Within ML-DFT-r2SCAN, a neutral O monovacancy (VO) in Mg5Ga6O14 (P21/c, no. 14) (O-rich growth conditions) is found to have a formation energy of 4.7 eV.
the Pd4Cu5Al(100) surface (P-1, no. 2) was studied in ML-RPBE, where its adsorption energy of O by RPBE equals 0.4 eV.
Within ML-DFT-r2SCAN, Hf5PtZn4 (P4/mmm) is found to have a bulk modulus of 135 GPa.
the Ba2BiSbO6(10-11)/TmOI(001) interface was studied in ML-r²SCAN+rVV10 with HSE06 band edges (remark: 4f levels left out), where its valence offset (film less substrate) equals 2.5 eV.
A Pb dopant on a Bi site (PbBi) in Bi2Ti2O7 (C2/m, no. 12) was studied in ML-DFT-HSE06 (remark: further charges may be stable), where its transition level above valence band (0/-1) equals 0.9 eV.
Within ML-DFT-r2SCAN, Ba2ZnNiO5 (P-6m2) (remark: without LO-TO splitting) is found to have a highest zone-center phonon of 643 cm⁻¹.
Within ML-r²SCAN+rVV10, C15H12Cl2N2O2 (P-1, no. 2) is found to have an electron effective mass of 7 electron masses.
Within ML-DFT-PBEsol, the (20-25) surface of MnB2 (R-3m) is found to have a work function of 4.7 eV.
Ba–Ti–Si–O glass (40.2 at.% Ba, 4.2 at.% Ti, 2.3 at.% Si and 53.3 at.% O) was studied in ML-r²SCAN with HSE06's shift (remark: a learned potential made the glass; this method failed a lab check), where its estimated Tauc gap equals 3.8 eV.
Within ML-DFT-r2SCAN, the Ta host with Na solute at T = 700 K is found to have a free energy of segregation to grain boundaries of -1.0 eV.
Within ML-DFT-r2SCAN, Sn2PdGa8 (P4/mmm, no. 123) is found to have a plasma frequency of 7.0 eV.
Within ML-DFT-PBEsol, the (001) surface of Ti5Zn2Co2PdPb (I-4c2) is found to have a surface energy of 1.5 J/m².
Bi(0001) on YVO4(100) (zircon structure) was studied in ML-r²SCAN+rVV10 (remark: this method failed a lab check), where its work of separation equals 0.3 J/m².
Within ML-DFT-r2SCAN, a neutral Hf monovacancy (VHf) in Hf3PtO8 (Immm, no. 71) (Hf-rich growth conditions) is found to have a formation energy of 14.9 eV.
An Au dopant on an Al site (AuAl) in MgAl2C2 (P-3m1, no. 164) was studied in an ML model of the study of a defect (r²SCAN, against HSE06's band edges) (remark: further charges may be stable), where its defect's formation energy in mid-gap, under the growth that favours it equals 4.3 eV.
Bi2Sb3P3 (P4/mmm, no. 123) was studied in ML-DFT-r2SCAN, where its mean linear thermal expansion at 300 K equals 16 ppm/K.